CuSc2Sn3 (#123) / ML-DFT (r2SCAN) / mean sound speed: 2.38 km/s
Cs2Cr2O7 (#15) / ML-DFT (r2SCAN) / mean sound speed: 1.62 km/s
CaSrCuSi3 (#69) / ML-DFT (r2SCAN) / mean sound speed: 4.32 km/s
Bi2CoTiO6 (#14) / ML-r²SCAN+U / mean sound speed: 2.98 km/s
Pd4Sn3Al (Immm) / ML-DFT (r2SCAN) / mean sound speed: 2.40 km/s
PbTi4S8 (#2) / ML-DFT (r2SCAN) / mean sound speed: 3.10 km/s
Ti4CuRu5 (#123) / ML-DFT (r2SCAN) / mean sound speed: 3.70 km/s
Ba2PdZn2P3 (#194) / ML-DFT (r2SCAN) / mean sound speed: 2.89 km/s
Ni7SeV2 (I4/mmm) / ML-DFT (r2SCAN) / mean sound speed: 3.26 km/s
Y2RhAl (#123) / ML-DFT (r2SCAN) / mean sound speed: 2.62 km/s
LuH (#131) / ML-DFT (r2SCAN) / mean sound speed: 2.41 km/s
Mg3In2Fe9GeIr4Pd2 (#38) / ML-DFT (r2SCAN) / mean sound speed: 2.70 km/s
Sr3Rh8Ag (#107) / ML-DFT (r2SCAN) / mean sound speed: 2.50 km/s
ScMgZr6 (#38) / ML-DFT (r2SCAN) / mean sound speed: 3.01 km/s
As2FeS4 (#227) / ML-DFT (r2SCAN) / mean sound speed: 3.00 km/s
Sc2GaBiAu6 (#25) / ML-DFT (r2SCAN) / mean sound speed: 1.63 km/s
Sr6Se5O (#12) / ML-r²SCAN+rVV10 / mean sound speed: 2.89 km/s
BeCa(CO3)2 (#11) / ML-DFT (r2SCAN) / mean sound speed: 4.35 km/s
BBiO2Se (#11) / ML-DFT (r2SCAN) / mean sound speed: 2.06 km/s
Sr18IrRu2N15 (Cm) / ML-DFT (r2SCAN) / mean sound speed: 2.69 km/s
LaGd6HfSiSb3 (#111) / ML-r²SCAN+rVV10 / mean sound speed: 2.36 km/s
YSi5Al7 (#8) / ML-DFT (r2SCAN) / mean sound speed: 4.41 km/s
Dy2NiCu3Si4 (#115) / ML-DFT (r2SCAN) / mean sound speed: 3.39 km/s
Y2AlMoN2 (#10) / ML-DFT (r2SCAN) / mean sound speed: 4.44 km/s
ReMnIr6 (#123) / ML-DFT (r2SCAN) / mean sound speed: 3.59 km/s
MgRh6SiAs3 (#82) / ML-DFT (r2SCAN) / mean sound speed: 2.86 km/s
V2Co2Pd (#127) / ML-DFT (r2SCAN) / mean sound speed: 3.77 km/s
Sr2Ca7Mg6Au6 (#194) / ML-DFT (r2SCAN) / mean sound speed: 1.91 km/s
Ge9H8NiO6 (#4) / ML-r²SCAN+rVV10 / mean sound speed: 2.00 km/s
Mn5Sn2Sb2Pt5 (Cm) / ML-DFT (r2SCAN) / mean sound speed: 2.13 km/s
IrPd2Cu (#166) / ML-DFT (r2SCAN) / mean sound speed: 2.68 km/s
Co3Pt5 (#65) / ML-DFT (r2SCAN) / mean sound speed: 2.64 km/s